| Compound | Symmetry | Method | Remark | Result |
|---|---|---|---|---|
| (010)-oriented FO<sub>2</sub>Ta surface | Imma, No. 74 | ML-r²SCAN | - | specific surface energy 0.70 J/m² |
| TiAl<sub>3</sub>(001) on a cubic SrZrO<sub>3</sub>(110) substrate | - | ML-r2SCAN+rVV10 with HSE06 band edges | this method failed a lab check | n-type Schottky barrier height 0.61 eV |